{"formula": "Fe₅Cr₂Mn", "sg": "Immm", "xc": "ML-r²SCAN", "bulk modulus [GPa]": 134}
{"formula": "amorphous Ge26Si10S59Se5", "xc": "an ML model of a learned potential", "density [g/cm³]": 2.5}
{"formula": "Ga₄Si₈Ni₃Pt₃", "sg": "Pmmn", "xc": "ML-r²SCAN", "plasma frequency [eV]": 4.1}
{"formula": "In0.375Al0.625P/AlAs0.75P0.25 on InP(001)", "xc": "ML-HSE06 + SOC", "remark": "this method failed a lab check", "hole barrier from the first layer into the second [eV]": -0.1}
{"formula": "IrSn₂ on top of 4H-SiC(0001)", "xc": "ML-r²SCAN with HSE06 band edges", "remark": "this method failed a lab check", "electron barrier [eV]": 1.5}
{"formula": "OGa3N4", "sg": "P-43m", "case": "(221) surface", "xc": "ML-r²SCAN", "surface energy [J/m2]": 1.2}
{"formula": "C₂₆H₂₆S₂", "sg": "P1̄", "xc": "ML-r²SCAN+rVV10", "hole mass [m_e]": 5}
{"formula": "melt-quenched amorphous Fe₀.₅₆B₀.₁₈Nb₀.₁₄Co₀.₁₂", "xc": "ML-r²SCAN", "remark": "a learned potential made the glass; the modulus is about 15% above a fully relaxed glass's", "Young's modulus [GPa]": 167}
{"formula": "Ti₃HfLi₄O₄F₁₂", "sg": "P6₃/m", "xc": "ML-r²SCANh", "remark": "without LO-TO splitting", "highest zone-center phonon [cm-1]": 888}
{"formula": "SnO(SO4)", "sg": "C2/c", "xc": "ML-r²SCAN", "shear modulus [GPa]": 35}
{"formula": "Np₂BiTl₃O₉", "sg": "P3̄m1", "xc": "ML-HSE06, on the structure from r²SCAN", "electronic permittivity in HSE06": 6.1}
{"formula": "CdLi₂H₄", "sg": "Pbam", "xc": "ML-r²SCAN+rVV10", "mean lattice thermal conductivity with one isotope of each element at 300 K by the Boltzmann equation in r2SCAN [W/(m K)]": 3.1}